{"formula": "CuNb₂S₄", "sg": "P3m1", "xc": "ML-r2SCAN+rVV10", "plasma energy [eV]": 2.39}
{"formula": "amorphous Si₂₉.₉B₁₀O₃₀.₆N₂₉.₄", "xc": "ML-r²SCAN", "remark": "a learned potential made the glass", "ε(0)": 5.52}
{"formula": "Ti₂AuIn₃", "sg": "Imm2", "xc": "ML-r²SCAN", "plasma energy [eV]": 1.83}
{"formula": "ZrTe₂/1L BiOCl", "xc": "ML-r2SCAN+rVV10", "unrelaxed work of separation W_sep [J/m²]": 0.21}